- CaPbN$_2$ (P3m1, trigonal): an ML model of a calculation of effective masses (r²SCAN on HSE06's structure, without spin-orbit coupling) average hole effective mass 1.3 m0
- Am3MnTl3Cd2F15 (Imm2): ML-r2SCAN meta-GGA CBM effective mass 0.9 m0
- Ba3AsN (Pm-3m), Cl on N's site: an ML model of the study of a defect (r²SCAN, against HSE06's band edges) (remark: further charges may be stable) defect formation energy at mid-gap under the most favorable growth conditions 0.1 eV
- H$_{17}$C$_{13}$O$_{10}$ (P4/mmm, tetragonal), (112) face: ML-r²SCAN+rVV10 ionization potential 5.9 eV
- I4/m Ga$_2$Te$_5$(100)/Pm$\bar{3}$n W(100), coincidence cell 3: ML-r²SCAN+rVV10 (remark: this method failed a lab check) work of separation (WoS) 2.7 J m⁻²
- Co3Ta2O8 (P-1), (011) surface, from the bulk band edges: ML-HSE06 hybrid DFT ionization potential 7.1 eV
- In$_{0.125}$Al$_{0.5}$Ga$_{0.375}$Sb/In$_{0.0625}$Al$_{0.9375}$As$_{0.3125}$Sb$_{0.6875}$ heterojunction, coherently strained to (001)-oriented Al$_{0.75}$Ga$_{0.25}$Sb: ML-HSE06 + SOC (remark: this method failed a lab check) valence band offset of the first layer with respect to the second layer 0.3 eV
- Immm CsS(011)/P$\bar{4}$3m Cu$_3$VS$_4$(110) heterostructure, coincidence cell 2: ML-r²SCAN+rVV10 with HSE06 band edges valence band offset of the film with respect to the substrate 0.1 eV
- Ir$_{0.25}$Ge$_{0.75}$/Si$_{0.5625}$Ge$_{0.4375}$ heterojunction, coherently strained to (001)-oriented Si$_{0.5}$Ge$_{0.5}$: ML-HSE06 + SOC (remark: this method failed a lab check) valence band offset of the first layer with respect to the second layer 0.4 eV
- HgAl$_4$As$_4$Se (R3m, rhombohedral): ML-r2SCAN meta-GGA formation energy per atom -0.6 eV/atom
- MgCoIrS4 (Imma), (101) surface: ML-r²SCAN+rVV10 specific surface energy 1.2 J m⁻²
- CaSc$_4$Pt$_5$ (P4/mmm, tetragonal), (103) face: ML-r2SCAN meta-GGA WF 3.4 eV